Values estimated by a neural network for possibly hypothetical materials (not simulated directly)

ML-r2SCAN+rVV10 with HSE06 band edges run on cubic BN(111)B with an orthorhombic Ga(100) overlayer (remark: this method failed a lab check) finished: barrier height ΦBn = 3.99 eV
ML-HSE06+SOC run on Si1−xGex (x = 0.9375)/Si0.71875Ge0.15625Sn0.125 heterojunction on a (110) Si0.95Ge0.05 substrate (remark: this method failed a lab check) finished: band offset CBM(Si0.71875Ge0.15625Sn0.125) − CBM(Si0.0625Ge0.9375) = -0.34 eV
ML-r2SCAN run on CuZn on an a-SiO2 substrate (remark: a learned potential made the glass) finished: unrelaxed work of separation = 0.19 J/m2
ML-r2SCAN run on orthorhombic In7Mg2Na [C222, orthorhombic], (011) facet finished: work function φ = 3.77 eV
ML-r2SCANh run on rhombohedral GeS2O8 [R3, rhombohedral] (remark: without LO-TO splitting) finished: highest optical phonon frequency at Γ = 1375 1/cm
an ML model of a dielectric-dependent hybrid+SOC run on β-AlScO3/β-(InxGa1−x)2O3 (x = 0.125) heterojunction on a (001) β-Al0.75Ga1.25O3 substrate (remark: this method failed a lab check) finished: band offset VBM(β-AlScO3) − VBM(β-In0.25Ga1.75O3) = -0.14 eV
ML-HSE06 run on monoclinic EuLi2GeSeS3 [Cm, monoclinic], lithium-site vacancy (V(Li)) (remark: further charges may be stable) finished: charge-state transition level (0/-) referenced to the VBM = 0.34 eV
ML-r2SCAN run on tetragonal Ti3NbP2 [I4mm, tetragonal], (Nb_Ti + Ti_Nb) defect complex, charge: 0 finished: antisite pair formation energy (nearby sites) = 0.14 eV
ML-HSE06+SOC run on In0.1875Al0.1875Ga0.625P/Si1−xGex (x = 0.75) heterojunction on a (001) GaAs substrate (remark: this method failed a lab check) finished: band offset VBM(In0.1875Al0.1875Ga0.625P) − VBM(Si0.25Ge0.75) = -0.82 eV
ML-HSE06 run on triclinic TmBa2O4 [P1, triclinic], (1-11) facet, from the bulk band edges (remark: 4f levels left out) finished: ionization potential = 4.68 eV
ML-r2SCAN run on B2 WTa, (111) facet finished: work function φ = 4.12 eV
ML-r2SCAN run on tetragonal MgAg2O4 [I41/a, tetragonal] (remark: without LO-TO splitting) finished: highest optical phonon frequency at Γ = 621 1/cm
ML-r2SCAN run on hexagonal Ta7InO19 [P-6c2, hexagonal], neutral oxygen-site vacancy (V(O)), O-rich finished: defect formation enthalpy ΔHf = 3.63 eV
ML-r2SCAN run on orthorhombic Sc7C2Pb3 [Cmmm, orthorhombic] finished: estimated Eg = 0.00 eV
ML-r2SCAN on a learned potential's paths run on monoclinic C11H10BrNO2 [P21, monoclinic], nitrogen vacancy (V(N)) diffusion, ion charge: 2, path: the easiest finished: E_mig = 1.16 eV
ML-r2SCAN run on cubic WNi4Co2InTi [F-43m, cubic] finished: Drude plasma frequency = 2.66 eV
ML-r2SCAN with HSE06 band edges run on TiPt8 in contact with InGaAs2(110) (remark: this method failed a lab check) finished: barrier height ΦBn = -0.06 eV
ML-r2SCAN run on Na2TmAlSe4 [I-4] finished: electronic part of the relative permittivity at the r²SCAN level = 4.61
ML-r2SCAN with HSE06 band edges run on Ta2AlC in contact with AlN(0001) (remark: this method failed a lab check) finished: barrier height ΦBn = 2.04 eV
ML-r2SCAN run on Lu5Si3 on 6H-SiC(0001) finished: areal energy density of the interface = 1.67 J/m2
ML-r2SCAN run on tetragonal Au4Mn [I4/mmm, tetragonal] (remark: without LO-TO splitting) finished: highest optical phonon frequency at Γ = 176 1/cm
ML-r2SCAN+rVV10 run on tetragonal ZnAs2 [I4122, tetragonal], neutral arsenic-site vacancy (V(As)), As-rich finished: defect formation enthalpy ΔHf = 2.03 eV
ML-HSE06 run on Na2AsSe2S [C2/m], (110) surface, from the bulk band edges finished: ionization potential = 5.64 eV
ML-r2SCAN run on tetragonal Pt2Ni29Co24 [I41md, tetragonal] finished: Drude plasma frequency = 5.15 eV
ML-r2SCAN run on triclinic Au2Co13 [P-1, triclinic] finished: Drude plasma frequency = 5.63 eV
ML-r2SCAN+rVV10 run on glassy Ta2O5-doped Al2O3 (10 mol% Ta2O5) (remark: a learned potential made the glass) finished: mass density ρm = 3.96 g/cm^3
ML-r2SCAN run on orthorhombic InHo2Se [Cmcm, orthorhombic] finished: Drude plasma frequency = 3.25 eV
ML-r2SCAN run on hexagonal IrBa3 [P63/mcm, hexagonal], (11-20) facet finished: surface formation energy = 0.28 J/m2
ML-r2SCAN run on TiNi2Ga in contact with Ge(001) finished: areal energy density of the interface = 0.73 J/m2
ML-PBEsol run on tetragonal Au8SnAl7Sr8Ba8 [P42/mmc, tetragonal], (100) facet finished: work function φ = 2.67 eV
ML-r2SCANh run on orthorhombic AmLaO3 [Pnma, orthorhombic] finished: E_f = -3.48 eV atom⁻¹
ML-r2SCAN+rVV10 run on amorphous Si12Sb56Se32 (remark: a learned potential made the glass) finished: formation energy per atom (E_form) = -0.07 eV atom⁻¹